{"compound": "CaNd₂Si₄ (calcium neodymium silicide)", "space_group": "Immm", "method": "ML-r²SCAN", "G-modulus [GPa]": 52}
{"compound": "N1 Sb2 Sc3 Zr3", "space_group": "P6̄2m", "method": "ML-PBEsol", "formation energy from the elements [eV/atom]": -0.98}
{"compound": "OsB₂ contact to Ge (110)", "method": "ML-r²SCAN", "energy per unit interface area [J/m2]": 1.43}
{"compound": "Na2 O8 Ti1 V2", "space_group": "P3̄", "method": "ML-r²SCAN", "effective hole mass [mₑ]": 6.0}
{"compound": "Zn₃Au₄Y₄ intermetallic", "space_group": "P1̄", "method": "ML-r²SCAN", "predicted band-gap energy [eV]": 0.00}
{"compound": "SrLaTe₂ (strontium lanthanum telluride)", "space_group": "P4/mmm", "method": "ML-r²SCAN", "predicted band-gap energy [eV]": 0.00}
{"compound": "MgBeO2", "space_group": "I-42d", "method": "ML-r²SCAN", "clamped-ion permittivity ε_∞ computed with the r2SCAN functional": 2.91}
{"compound": "CrNiPd intermetallic", "space_group": "Pnma", "system": "(210) surface plane", "method": "ML-RPBE", "ΔE_Cl (RPBE) [eV]": -1.26}
{"compound": "Mn3BN", "space_group": "R-3m", "method": "ML-r²SCAN", "B_0 [GPa]": 146}
{"compound": "Rb₂C₆O₄Br₂·2H₂O", "space_group": "P2₁/c", "method": "ML-HSE06 with spin-orbit coupling where it matters, over all directions", "CBM effective mass [mₑ]": 3.4}
{"compound": "Fe(110) on CaWO4(112) (scheelite structure)", "method": "ML-r2SCAN+rVV10 with HSE06 band edges", "electron Schottky barrier [eV]": 1.21}
{"compound": "Zn₂Ga₂S₅ bilayer", "method": "ML-r2SCAN+rVV10", "remark": "this method failed a lab check", "work of separation [J/m2]": 0.379}
{"compound": "Sc₄Co₃Ag intermetallic", "space_group": "P4/mmm", "method": "ML-r²SCAN", "G-modulus [GPa]": 55}
{"compound": "B2 Ge5 Si1 (010) surface", "space_group": "Immm", "method": "ML-RPBE", "ΔE_S (RPBE) [eV]": -0.73}
{"compound": "Mg15ZnGa8P8N32", "space_group": "P1", "system": "(01-1) surface", "method": "ML-r²SCAN", "surface energy per unit area [J/m2]": 1.57}
{"compound": "In0.625Ga0.375As/In0.375Al0.5Ga0.125As on GaAs(001)", "method": "ML-HSE06 + spin-orbit coupling", "remark": "this method failed a lab check", "barrier height for electrons going from In₀.₆₂₅Ga₀.₃₇₅As to In₀.₃₇₅Al₀.₅Ga₀.₁₂₅As [eV]": 0.63}